- Os5V8Ta12C15 in P4: ML-DFT (r2SCAN) ω_p 2.9 eV